Machine-learning estimates, not calculations

GaN, pair made of a nitrogen-on-gallium antisite defect and sodium in an interstitial position by ML-estimated HSE06 (remark: shallow levels aren't counted) => ε(2+/+) − Ev 1.08 eV